Machine-learning estimates, not calculations

Compound	Functional	Interfacial work of separation [J/m²]
P-3m1 SnS2(0001) on R-3m B6As(01-12)	ML-r2SCAN+rVV10	1.44